Ca4As2S (space group I-42d), 300 K / ML-r²SCAN+rVV10 / isotopically pure κ_ph 2.06 W/(m K)
MgZn5Ga6 (space group P2/m) / ML-r2SCAN meta-GGA / estimated bandgap 0.00 eV
Hf (space group P63/mmc), dilute Zn solute / ML-r2SCAN meta-GGA / enthalpy of solution from the pure element 0.03 eV
Zn3Ni (space group Pm-3n), (321) facet / ML-r2SCAN meta-GGA / E_vac − E_F 4.30 eV
InTe2C3 (space group P63mc) / ML-r²SCAN+rVV10 / enthalpy of formation 0.13 eV/atom
Li2CoTe (space group F-43m), (110) facet / ML-r²SCAN+rVV10 / E_surf 0.59 J/m2
TiCo2 deposited on c-BN(001) / ML-r2SCAN meta-GGA / areal energy density of the interface 3.31 J/m2
a-Hf0.59Mg0.23Si0.18O1.02N0.5 / ML-r²SCAN with HSE06's shift (remark: a learned potential made the glass; this method failed a lab check) / estimated optical band gap E_g from the Tauc plot 3.93 eV